# Machine-learning estimates for materials that may not exist

| Crystal | Space group | Method | Estimated band gap [eV] |
|---|---|---|---|
| Ti<sub>2</sub>TaP | Cmcm | ML-HSE06 hybrid DFT | 0.00 |
| CsNb2TlF12 | P312 | ML-G0W0 with spin-orbit coupling | 8.25 |
| Mg<sub>4</sub>MnSb<sub>2</sub>As<sub>2</sub> | P2<sub>1</sub>/m | ML-GW (G₀W₀@r2SCAN) | 0.91 |
| Na2CeAu2S4 | No. 12 | ML-HSE06 hybrid DFT | 1.42 |
| MgFeW<sub>3</sub>O<sub>3</sub>F<sub>16</sub> | P-1 | ML-GW (G₀W₀@r2SCAN) | 2.88 |
| Sc<sub>12</sub>Al<sub>11</sub>PN<sub>24</sub> | Pm | ML-GW (G₀W₀@r2SCAN) | 2.34 |
| LiPaO<sub>3</sub> | R-3 | ML-HSE06 hybrid DFT | 5.15 |
| ZnBeSi<sub>2</sub>N<sub>4</sub> | I-4 | ML-HSE06 hybrid DFT | 4.78 |
| KSbP<sub>2</sub>Se<sub>6</sub> | P2<sub>1</sub> | ML-HSE06 hybrid DFT | 2.42 |
| Rb2PuO8 | Imm2 | ML-HSE06 hybrid DFT | 2.92 |
| Na<sub>2</sub>ZrS<sub>3</sub> | C2/m | ML-HSE06 hybrid DFT | 2.74 |
| MnRhGaF<sub>6</sub> | P312 | ML-HSE06 hybrid DFT | 3.44 |
| Ag3SbTe4 | P-43n | ML-HSE06 hybrid DFT | 0.00 |
| Cs<sub>2</sub>Ba<sub>2</sub>Ti<sub>2</sub>Ni<sub>2</sub>O<sub>11</sub> | P1 | ML-HSE06 hybrid DFT | 2.78 |
| GaSeBr<sub>7</sub> | Pc | ML-HSEsol | 3.20 |
| Ge<sub>6</sub>Te<sub>5</sub>Se | C2/m | ML-HSE06 hybrid DFT | 0.36 |
| dicalcium magnesium disilicate | P1 | ML-HSE06 hybrid DFT | 6.21 |
| C<sub>4</sub>H<sub>6</sub>BaN<sub>6</sub>O<sub>8</sub>P<sub>2</sub> | P2<sub>1</sub>/c | ML-HSE06 hybrid DFT | 5.96 |
| SrCa2PdO5 | Immm | ML-HSE06 hybrid DFT | 1.12 |
| Pb<sub>3</sub>Sc<sub>2</sub>O<sub>5</sub>Cl<sub>2</sub> | I4/mmm | ML-HSE06+D3 | 3.26 |
| K<sub>3</sub>H<sub>2</sub>Br<sub>3</sub> | C2/m | ML-HSE06 hybrid DFT | 6.05 |
| Ga<sub>4</sub>SnS<sub>4</sub> | Pa-3 | ML-HSEsol | 2.75 |
| Ca<sub>3</sub>PbO | P6<sub>3</sub>/mmc | ML-HSE06 hybrid DFT | 0.69 |
| Zr<sub>10</sub>Ti<sub>5</sub>PdS<sub>32</sub> | C2/c | ML-HSE06 hybrid DFT | 0.82 |